crystal & symmetry & case & method & result \\
\hline
Co2NiPtN & P4/mmm & (110) surface & an ML model of the study of adsorption in HSE06 (starting from r2SCAN+rVV10's structures) & E$_{ads}$ of CO (HSE06) -1.92 eV \\
Zn3AlAs3 & I-4m2 & (100) surface & an ML model of the study of adsorption in HSE06 (starting from r2SCAN's structures) & hybrid-DFT (HSE06) adsorption energy for *S -0.45 eV \\
Hf$_3$SiO & Cmcm, #63 & (010) surface plane & ML-RPBE & DFT-RPBE adsorption energy E$_{ads}$ of H -0.97 eV \\
InPd$_3$Zr$_2$ & P-3m1, #164 & (10-11) surface plane & ML-RPBE & DFT-RPBE adsorption energy E$_{ads}$ of N -1.52 eV \\